Estimates for ideal, clean interfaces

At the ML-predicted r²SCAN+rVV10 level, Fm-3m ThSe(100) on P63/mmc CrSb(10-10) shows an ideal work of separation of 1.4 J/m2.
According to ML-predicted r²SCAN+rVV10, Fd-3m Bi2Ru2O7(100) on Pm-3m TmIn3(100) has an ideal work of separation of 3.4 J/m2.
At the ML-predicted r²SCAN+rVV10 level, the IrGe(001)/aluminum(110) interface shows an ideal work of separation of 2.7 J/m2.
At the ML-predicted r²SCAN+rVV10 level, the holmium monotelluride (100)/LiGa(111) interface shows an ideal work of separation of 0.8 J/m2.
At the ML-predicted r²SCAN+rVV10 level, P6/mmm NdGa2(0001) on F-43m InP(111)B (remark: this method failed a lab check: work of separation) shows an ideal work of separation of 2.8 J/m2.
According to ML-predicted r²SCAN+rVV10, the ThIr$_5$(0001)/silver(100) interface has an ideal work of separation of 3.1 J/m2.
At the ML-predicted r²SCAN+rVV10 level, the zirconium(0001)/lead telluride (100) interface (remark: this method failed a lab check: work of separation) shows an ideal work of separation of 2.3 J/m2.
According to ML-predicted r²SCAN+rVV10, RuAl(110) on Pt-ended PtCoO2(0001) (delafossite structure) (remark: this method has passed no lab check, and failed one on pairs that react) has an ideal work of separation of 5.7 J/m2.
At the ML-predicted r²SCAN+rVV10 level, the dicobalt boride (101)/hafnium nitride (100) interface shows an ideal work of separation of 3.7 J/m2.
According to ML-predicted r²SCAN+rVV10, the Nb$_3$S$_4$(11$\bar{2}$0)/calcium bromide (100) interface (remark: this method failed a lab check: work of separation) has an ideal work of separation of 0.6 J/m2.
According to ML-predicted r²SCAN+rVV10, the indium(101)/layered boron nitride-type boron nitride (0001) interface (remark: this method failed its lab check) has an ideal work of separation of 0.3 J/m2.
At the ML-predicted r²SCAN+rVV10 level, Fd-3m TiW(110) [bcc (110)] on P42/nmc HgI2(001) (remark: this method failed a lab check: work of separation) shows an ideal work of separation of 1.9 J/m2.
According to ML-predicted r²SCAN+rVV10, the tantalum hemicarbide (01$\bar{1}$1)/silicon(100) interface (remark: this method failed a lab check: work of separation) has an ideal work of separation of 2.9 J/m2.
At the ML-predicted r²SCAN+rVV10 level, P63/mmc Pt2Si3(0001) on Cmmm BiTi8O7(010) shows an ideal work of separation of 1.8 J/m2.
According to ML-predicted r²SCAN+rVV10, the titanium monosilicide (210)/palladium(111) interface has an ideal work of separation of 4.2 J/m2.
According to ML-predicted r²SCAN+rVV10, the tetragonal yttrium disilicide (101)/lithium bromide (100) interface (remark: this method failed a lab check: work of separation) has an ideal work of separation of 0.6 J/m2.
According to ML-predicted r²SCAN+rVV10, the lanthanum tristannide (111)/BaMoO$_3$(111) interface has an ideal work of separation of 2.1 J/m2.
According to ML-predicted r²SCAN+rVV10, Pm-3m NbIr3(110) on F-43m GaAs(110) (remark: this method failed a lab check: work of separation) has an ideal work of separation of 3.4 J/m2.
According to ML-predicted r²SCAN+rVV10, the Bi$_2$Te$_2$S(0001)/zinc telluride (111)B interface has an ideal work of separation of 0.3 J/m2.
According to ML-predicted r²SCAN+rVV10, the CuZn(110)/SnO2-terminated barium stannate (001) interface (remark: this method failed a lab check: a work of adhesion's change between two substrates) has an ideal work of separation of 1.5 J/m2.
At the ML-predicted r²SCAN+rVV10 level, the hafnium(10$\bar{1}$0)/LaMg$_3$(110) interface shows an ideal work of separation of 2.4 J/m2.
According to ML-predicted r²SCAN+rVV10, Pa-3 RuTe2(111) on P-3m1 CaMg2Sb2(0001) has an ideal work of separation of 1 J/m2.
According to ML-predicted r²SCAN+rVV10, the Ta$_6$S(001)/indium monoselenide (0001) (P6$_3$/mmc) interface (remark: this method failed a lab check: work of separation) has an ideal work of separation of 2.4 J/m2.
According to ML-predicted r²SCAN+rVV10, the AuSn$_4$(001)/AuSn(10$\bar{1}$0) interface has an ideal work of separation of 1.3 J/m2.